Machine-learning estimates, not calculations

At the surrogate r2SCAN+rVV10 level, Fm-3m VN(100) on P-3m1 Co2AlSi2(01-11) shows a work of separation per unit area of 1.7 J/m2.